Learned estimates of DFT results for materials that may not exist (not calculations).

ML-DFT-r2SCAN run on hexagonal Zr3Cu3Mn2 in P6_3/mcm finished: optical dielectric constant (real part, 633 nm) = -2.3
ML-DFT-r2SCAN run on orthorhombic LaFeZr2As4 in Cmcm finished: elastic modulus (E) = 132 GPa